{"formula": "TlReGe2Cl8", "sg": "P-1", "xc": "ML-r²SCAN+rVV10", "total magnon bandwidth W_mag [meV]": 6.7}
{"formula": "La4Y4Cr2In3Ga12", "sg": "Fm-3m", "xc": "ML-r²SCAN", "universal elastic anisotropy index": 0.145}
{"formula": "Zr2Ni3Ir3", "sg": "Pmmm", "xc": "ML-r²SCAN", "density of states at the Fermi level with spin-orbit coupling [per eV per atom]": 0.596}
{"formula": "RhZrNbO6", "sg": "P-31c", "xc": "ML-r²SCAN", "Poisson ratio (ν)": 0.310}